Estimates for ideal, clean interfaces

- cubic Li2Se(110)/trirutile MgSb2O6(001) interface: estimated r2SCAN+rVV10 interface separation energy 1.5 J/m^2
- corundum-type In2O3(01−12)–NiAl(110) interface: estimated r2SCAN+rVV10 (remark: this method failed a lab check: a work of adhesion's change between two substrates) work of interfacial separation per unit area 2 J/m^2
- Pnma YCuS2(100) on Pnnm Bi2O2S(011): estimated r2SCAN+rVV10 interface separation energy 1 J/m^2
- δ-NbN(100)/tetragonal Zr5Te4(100) interface: estimated r2SCAN+rVV10 interface separation energy 0.7 J/m^2
- rhombohedral RbLaO2(0001)/hexagonal TlInS2(0001) interface: estimated r2SCAN+rVV10 interface separation energy 0.9 J/m^2
- pyrite-type PdAs2(100)/pyrite-type RuSe2(100) interface: estimated r2SCAN+rVV10 (remark: this method failed a lab check: work of separation) interface separation energy 1.9 J/m^2
- tetragonal HfH2(101)/orthorhombic BaSi2O5(100) interface: estimated r2SCAN+rVV10 (remark: this method failed a lab check: work of separation) interface separation energy 0.3 J/m^2
- fcc Ag(111)/monoclinic LuNbO4(010) interface: estimated r2SCAN+rVV10 (remark: this method failed a lab check: work of separation) interface separation energy 0.5 J/m^2
- hexagonal Nb2GaC(0001)/hexagonal Hf5Al3N(0001) interface: estimated r2SCAN+rVV10 interface separation energy 4.7 J/m^2
- α-Pt2Si(112)/cubic BAs(110) interface: estimated r2SCAN+rVV10 (remark: this method failed a lab check: work of separation) interface separation energy 2 J/m^2
- Pm-3m PdCu3(100) on P41212 SiO2(001): estimated r2SCAN+rVV10 (remark: this method failed a lab check: work of separation) interface separation energy 1.7 J/m^2
- tetragonal Ti4O5(101)/cubic TiW(111) [bcc (111)] interface: estimated r2SCAN+rVV10 interface separation energy 4.6 J/m^2
- P4/mcc NbTe4(111) on Fm-3m VH2(110): estimated r2SCAN+rVV10 interface separation energy 1.3 J/m^2
- P21/m TaSe3(10-2) on P42/mnm Ti2N(110): estimated r2SCAN+rVV10 interface separation energy 3.2 J/m^2
- CrB-type TaB(010)/orthorhombic YF3(010) interface: estimated r2SCAN+rVV10 (remark: this method failed a lab check: work of separation) interface separation energy 1.2 J/m^2
- cubic Ag3PO4(100)/zinc-blende ZnTe(100) interface: estimated r2SCAN+rVV10 interface separation energy 1.1 J/m^2
- TiSi2(010) [Cmcm]/hexagonal WC(10-10) interface: estimated r2SCAN+rVV10 interface separation energy 4 J/m^2
- cubic CoSi2(110)/tetragonal Zr2Si(101) interface: estimated r2SCAN+rVV10 interface separation energy 3.5 J/m^2
- ZnTiO3(0001)–Sc(0001) interface: estimated r2SCAN+rVV10 (remark: this method failed a lab check: a work of adhesion's change between two substrates) work of interfacial separation per unit area 3.6 J/m^2
- orthorhombic Ni3B(010)/tetragonal BaTe3(100) interface: estimated r2SCAN+rVV10 (remark: this method failed a lab check: work of separation) interface separation energy 2.7 J/m^2
- trigonal CaZn2P2(0001)/hexagonal CdS(0001)A interface: estimated r2SCAN+rVV10 interface separation energy 0.9 J/m^2
- hexagonal NbSe2(0001)/MAX-phase Ti2AlN(0001) interface: estimated r2SCAN+rVV10 interface separation energy 3.1 J/m^2
- cubic BaSnO3(110)/cubic CsPbF3(110) interface: estimated r2SCAN+rVV10 interface separation energy 1.2 J/m^2
- cubic VN(100)/triclinic HfZrO4(110) [baddeleyite (110)] interface: estimated r2SCAN+rVV10 (remark: this method failed a lab check: work of separation) interface separation energy 1.5 J/m^2